1. SnIn2Sr2 (C2/m, No. 12): ML-DFT-r2SCAN heat of formation -0.61 eV/atom
2. K7NaHfI6Br6 (Pnnm): ML-r2SCAN+rVV10 heat of formation -1.71 eV/atom
3. Ba8RhP3Br4 (R-3m): ML-r2SCAN+rVV10 (remark: without LO-TO splitting) top zone-centre optical mode 212 cm^-1
4. amorphous gallium-selenium (47 at.% Ga and 53 at.% Se): ML-r2SCAN+D3 (remark: a learned potential made the glass) formation energy E_f -0.63 eV/atom
5. Y4Ga23Si9Pd2 (R3m, No. 160): ML-DFT-r2SCAN unscreened plasma frequency 2.93 eV
6. CdHgMg2S4 (Pmn2_1, No. 31), neutral S monovacancy (V_{S}), S-rich: ML-HSE06+D3 energy of formation 2.51 eV
7. Sr3BaO4 (Cmmm, No. 65), Sr-site Li (Li_{Sr}): ML-r2SCAN with HSE06 band edges (remark: further charges may be stable) trap level Et − Ev (0/-1) 0.71 eV
8. RaLiP (P-62m), Ra on Li's site, in the growth that favours it most: ML-r2SCAN with HSE06 band edges (remark: further charges may be stable) energy of defect formation with the Fermi level at the gap centre 1.11 eV
9. IrO2(110)/1L-h-BN contact: ML-r2SCAN+rVV10 rigid work of separation 0.70 J/m2
10. amorphous SiO2/HfO2 stack with a layer of tin oxide: ML-DFT-r2SCAN (remark: a learned potential made the glass; this method failed a lab check; the HfO2 is largely crystalline) Vt shift -0.016 V
11. Pna21 BeSiN2(010) on R-3m Al4C3(0001), fit 2: ML-r2SCAN+rVV10 with HSE06 band edges valence band discontinuity ΔEv (positive if higher in BeSiN2) -1.83 eV
12. Bi2Ni3S2 (I2_13, No. 199), (110) surface plane: an ML model of the study of adsorption in HSE06+D4 (starting from r2SCAN+rVV10's structures) ΔE_S* (HSE06+D4) -1.23 eV
13. Co3Te (Cmcm, No. 63), (010) surface plane: an ML model of the study of adsorption in HSE06+D4 (starting from r2SCAN+rVV10's structures) energy of adsorption of CO from the D4-corrected HSE06 hybrid functional -0.39 eV
14. Si0.71875Ge0.28125/Si0.5625Ge0.34375Sn0.09375 interface on Ge(110): ML-HSE06 with spin–orbit coupling (remark: this method failed a lab check) valence band discontinuity ΔEv (positive if higher in Si0.71875Ge0.28125) -0.13 eV
15. Lu3In3SbRhO12 (P21/m): ML-r2SCAN+rVV10 estimated energy gap 1.21 eV
16. PaB (Fm-3m), (100) surface: ML-DFT-r2SCAN WF 2.77 eV
17. ZnCu2GeTe4 (I-42m, No. 121), (102) surface plane: ML-DFT-r2SCAN ionization energy 5.00 eV
18. amorphous As72Al25Ti3 oxynitride with 17% N: ML-DFT-HSE06 (remark: a learned potential made the glass) estimated band gap Eg including band-tail states 3.64 eV
19. amorphous Hf0.8Ti0.2O2 on monolayer MoS2: ML-r2SCAN with hybrid band edges (remark: a learned potential made the glass; this method failed a lab check) electron barrier height 1.71 eV
20. SnGa2CdN4 (I-4, No. 82), (Sn_Cd + Cd_Sn) defect complex, charge: 0: ML-DFT-r2SCAN energy required to interchange two atoms on nearby lattice sites 0.53 eV
21. Zr7Ca2O16 (P-31c, No. 163): ML-DFT-HSE06 estimated energy gap 5.31 eV
22. In5Ir2Ti4 (P2/m, No. 10): ML-DFT-r2SCAN estimated energy gap 0.00 eV
23. amorphous boron-oxygen (77 at.% B and 23 at.% O, mass density 1.972 g cm⁻³): ML-r2SCAN+rVV10 (remark: a learned potential made the glass) ΔEf -0.51 eV/atom
24. ScAgCaS3 (Cmcm, No. 63), S_{i} migration, path: the easiest: ML-HSE06 on a learned potential's paths activation energy for migration 0.49 eV